Estimates from a network trained on simulations for materials that may not exist.

CuGa₂YZn (I4̄m2) by ML-r2SCAN → Debye sound velocity vD 2.96 km/s
Mn₂NbS₆ (101̄) surface (C2/m) by ML-r²SCAN+rVV10 → half the trace of the surface stress tensor (tensile positive) 0.23 N/m